## amorphous In66Si34 oxide
ML-r2SCAN+rVV10 results
remark: a learned potential made the glass
formation energy: -2.2 eV atom⁻¹

## Ga2Te3 (Fddd), interstitial Te, in the growth that favours it most
ML-r2SCAN+rVV10 with HSE06 band edges results
remark: further charges may be stable
defect formation energy E^f for a mid-gap Fermi level: 1.0 eV

## monoclinic Si3B4 (Pm, no. 6), 300 K
ML-r2SCAN meta-GGA results
phonon thermal conductivity of the isotopically pure crystal: 81 W/m-K

## tetragonal CaGa2Se4 (I-4, no. 82)
ML-r2SCAN+rVV10 results
effective mass (holes): 1.1 m₀

## trigonal TiCu3P2 (01-12) (P-3m1, no. 164)
ML-r2SCAN meta-GGA results
workfunction: 4.6 eV

## cubic CdGd2O4 (Fd-3m, no. 227)
ML-r2SCAN+rVV10 results
estimated band gap: 2.7 eV

## chalcopyrite MgSnP2
ML-r2SCAN and r2SCAN+rVV10 results
static relative permittivity: 11

## AlB2(0001) on tetragonal GeO2(110)
ML-r2SCAN+rVV10 results
remark: this method failed a lab check
W_sep: 1.8 J/m²

## Al0.5625Ga0.4375As0.75P0.25–Si heterointerface, (001) orientation, at the in-plane lattice constant of Ge
ML-HSE06+SOC results
remark: this method failed a lab check
VBO (Al0.5625Ga0.4375As0.75P0.25 − Si): -0.3 eV

## orthorhombic LiCeBiS4 (211) (Imma, no. 74)
ML-r2SCAN meta-GGA results
ionisation energy: 5.6 eV

## tetragonal Sr3In2As4 (P42/nmc, no. 137)
ML-DFT (PBEsol) results
shear modulus of elasticity: 24 GPa

## Be4PoTe3 (Pmn21), interstitial H
an ML model of the study of a defect (r2SCAN+rVV10, against HSE06's band edges) results
remark: further charges may be stable
defect formation energy at mid-gap under the most favorable growth conditions: 1.3 eV

## tetragonal Mo2CuZn5 (P-4m2, no. 115)
ML-r2SCAN meta-GGA results
shear modulus of elasticity: 76 GPa

## NiAl(110) on AlNbO4(20-1)
ML-r2SCAN+rVV10 results
remark: this method failed a lab check
W_sep: 0.8 J/m²

## BiWO4F (C2/m)
ML-r2SCAN meta-GGA results
static relative permittivity: 14

## Cr3Si on 3C-SiC(001)
ML-r2SCAN meta-GGA results
interfacial energy: 2.8 J/m²

## PdSe2 monolayer/RuAl(110) interface
ML-r2SCAN+rVV10 with HSE06 band edges results
remark: this method failed a lab check
n-SBH: 1.0 eV

## rhombohedral GdBiTe3 (11-20) (R3m, no. 160)
ML-r2SCAN+rVV10 results
ionisation energy: 5.0 eV

## Fr3CsBi4Te4Se4 (P2/m)
ML-r2SCAN+rVV10 results
shear modulus of elasticity: 16 GPa

## triclinic Na2LiVO4 (001) (P-1, no. 2)
ML-r2SCAN+rVV10 results
ionisation energy: 5.8 eV

## lanthanum aluminum tantalum oxide glass (Al/(La+Al+Ta) = 0.42, Ta/(La+Al+Ta) = 0.16)
an ML model of a learned potential results
specific mass: 5.5 g/cm³

## orthorhombic SrGe2O5 (Pbam, no. 55)
ML-HSE06 hybrid DFT results
formation energy: -2.1 eV atom⁻¹

## P4/nmm ZrS(001) on Fd-3m Ca2Nb2O7(110)
ML-r2SCAN+rVV10 results
remark: this method failed a lab check
W_sep: 0.6 J/m²

## film of Re(0001) on BaO-terminated BaTiO3(001)
ML-r2SCAN+rVV10 with HSE06 band edges results
n-SBH: 2.0 eV